Surrogate-model predictions

According to ML-HSE06, the In_Hf substitutional defect immediately neighbouring Te at a site normally held by O in HfO2 (Pca21) (remark: shallow levels aren't counted) has a +1/-1 charge-state transition energy above the VBM of 2.15 eV.
According to ML-estimated HSE06, the O_i defect directly beside one Cd atom in place of a host Ga atom in β-Ga2O3 (C2/m) has a binding energy with pair and constituents neutral of 1.25 eV.
According to ML-predicted HSE06, Cl on O's site next to interstitial O in corundum (Al2O3) has a binding energy (positive if they attract) (Fermi level at the valence band's top) of -0.02 eV.
According to ML-predicted r2SCAN, N on interstitial sites with charge +5 in monoclinic ZrO2 has a rate-limiting migration barrier of 1.51 eV.